- tetragonal BaZrN$_{2}$ (001)/monoclinic Cu$_{2}$SiS$_{3}$ (010) heterojunction: ML-r2SCAN+rVV10 with HSE06 band edges valence band lineup (film measured from the substrate) 1.25 eV
- P-3m1 La2O3(0001) on Fd-3m Si(100): ML-r2SCAN+rVV10 with HSE06 band edges valence band lineup (film measured from the substrate) -3.03 eV
- tetragonal CaMoO$_{4}$ (001)/cubic GaN (111)B heterojunction, coincidence cell 3: ML-r2SCAN+rVV10 with HSE06 band edges valence band lineup (film measured from the substrate) -2.51 eV
- I-42d AgAlS2(110) on Imma Ca3GeO(011), fit 4: ML-r2SCAN+rVV10 with HSE06 band edges valence band lineup (film measured from the substrate) -2.40 eV
- antifluorite Na$_{2}$Te (111)/tetragonal NaMgAs (001) heterojunction: ML-r2SCAN+rVV10 with HSE06 band edges valence band lineup (film measured from the substrate) -0.77 eV
- orthorhombic YCuS$_{2}$ (100)/cubic ZrO$_{2}$ (110) heterojunction, coincidence cell 3: ML-r2SCAN+rVV10 with HSE06 band edges valence band lineup (film measured from the substrate) 2.57 eV
- monoclinic Nb$_{2}$O$_{5}$ (100)/zircon-type ZrSiO$_{4}$ (100) heterojunction, coincidence cell 2: ML-r2SCAN+rVV10 with HSE06 band edges valence band lineup (film measured from the substrate) 0.31 eV
- cubic LaP (100)/α-Zn$_{2}$SiO$_{4}$ (11$\bar{2}$0) heterojunction: ML-r2SCAN+rVV10 with HSE06 band edges valence band lineup (film measured from the substrate) 3.53 eV
- B1 NaH (100)/monoclinic Al$_{2}$O$_{3}$ (100) heterojunction: ML-r2SCAN+rVV10 with HSE06 band edges valence band lineup (film measured from the substrate) 1.68 eV
- Pnma Sb2S3(100) on I41/amd NbYO4(100): ML-r2SCAN+rVV10 with HSE06 band edges valence band lineup (film measured from the substrate) 2.54 eV
- P-3m1 ZrS2(0001) on P2/c LuTaO4(010): ML-r2SCAN+rVV10 with HSE06 band edges valence band lineup (film measured from the substrate) 1.88 eV
- R3m GeTe(11-20) on R-3c Al2O3(0001): ML-r2SCAN+rVV10 with HSE06 band edges valence band lineup (film measured from the substrate) 3.11 eV
- tetragonal SnO$_{2}$ (100)/tetragonal KN$_{3}$ (100) heterojunction: ML-r2SCAN+rVV10 with HSE06 band edges valence band lineup (film measured from the substrate) -1.17 eV
- cubic BaF$_{2}$ (111)/cubic CaS (100) heterojunction: ML-r2SCAN+rVV10 with HSE06 band edges valence band lineup (film measured from the substrate) -4.54 eV
- thortveitite-type In$_{2}$Si$_{2}$O$_{7}$ (110)/hexagonal MoTe$_{2}$ (0001) heterojunction: ML-r2SCAN+rVV10 with HSE06 band edges valence band lineup (film measured from the substrate) -3.14 eV
- rhombohedral perovskite PrAlO$_{3}$ (01$\bar{1}$2)/NaCl-type NaI (110) heterojunction, coincidence cell 2: ML-r2SCAN+rVV10 with HSE06 band edges (remark: 4f levels left out) valence band lineup (film measured from the substrate) -0.43 eV
- orthorhombic AlGaN$_{2}$ (100) [wurtzite (11-20)]/tetragonal BaS$_{3}$ (100) heterojunction: ML-r2SCAN+rVV10 with HSE06 band edges valence band lineup (film measured from the substrate) -1.03 eV
- cubic RbCl (100)/orthorhombic perovskite BaTiO$_{3}$ (100) heterojunction: ML-r2SCAN+rVV10 with HSE06 band edges valence band lineup (film measured from the substrate) -0.23 eV
- tetragonal AlInP$_{2}$ (100) [zincblende (110)]/cubic ScNiBi (110) heterojunction: ML-r2SCAN+rVV10 with HSE06 band edges valence band lineup (film measured from the substrate) -1.33 eV
- cubic CuI (111)A/trigonal ZrS$_{2}$ (0001) heterojunction: ML-r2SCAN+rVV10 with HSE06 band edges valence band lineup (film measured from the substrate) 1.04 eV
- R-3c LaAlO3(01-12) on I41/amd ScVO4(110): ML-r2SCAN+rVV10 with HSE06 band edges valence band lineup (film measured from the substrate) 1.61 eV
- trigonal CaO$_{2}$H$_{2}$ (0001)/Ni$_{2}$SnO$_{4}$ (101) (Imma) [spinel (111)] heterojunction: ML-r2SCAN+rVV10 with HSE06 band edges valence band lineup (film measured from the substrate) -2.05 eV
- monoclinic SrBiO$_{3}$ (010)/tetragonal Ba$_{2}$ZnN$_{2}$ (101) heterojunction, coincidence cell 3: ML-r2SCAN+rVV10 with HSE06 band edges valence band lineup (film measured from the substrate) -0.42 eV
- proustite Ag$_{3}$AsS$_{3}$ (11$\bar{2}$0)/rhombohedral KPrTe$_{2}$ (10$\bar{1}$4) heterojunction: ML-r2SCAN+rVV10 with HSE06 band edges (remark: 4f levels left out) valence band lineup (film measured from the substrate) 0.05 eV
- P63/mmc SrCuAs(10-10) on Fm-3m Mg2Si(110): ML-r2SCAN+rVV10 with HSE06 band edges valence band lineup (film measured from the substrate) 0.49 eV
- monoclinic Nb$_{2}$O$_{5}$ (001)/PbFCl-type LaSF (001) heterojunction: ML-r2SCAN+rVV10 with HSE06 band edges valence band lineup (film measured from the substrate) -1.79 eV
- rhombohedral AgScO$_{2}$ (01$\bar{1}$2)/hexagonal GdInO$_{3}$ (10$\bar{1}$0) heterojunction: ML-r2SCAN+rVV10 with HSE06 band edges (remark: 4f levels left out) valence band lineup (film measured from the substrate) 0.93 eV
- cubic MgTe$_{2}$ (110)/cubic Si (100) heterojunction: ML-r2SCAN+rVV10 with HSE06 band edges valence band lineup (film measured from the substrate) -0.43 eV
- cubic LaAlO$_{3}$ (100)/cubic ZnTe (110) heterojunction: ML-r2SCAN+rVV10 with HSE06 band edges valence band lineup (film measured from the substrate) -2.43 eV
- orthorhombic InPO$_{4}$ (011)/anosovite-type Ta$_{3}$N$_{5}$ (001) heterojunction, coincidence cell 2: ML-r2SCAN+rVV10 with HSE06 band edges valence band lineup (film measured from the substrate) -2.13 eV
- cubic SrCl$_{2}$ (111)/monoclinic Ag$_{2}$SiS$_{3}$ (001) heterojunction: ML-r2SCAN+rVV10 with HSE06 band edges valence band lineup (film measured from the substrate) -2.14 eV
- β-Li$_{3}$Sb (100)/orthorhombic PdF$_{4}$ (100) heterojunction: ML-r2SCAN+rVV10 with HSE06 band edges valence band lineup (film measured from the substrate) 2.00 eV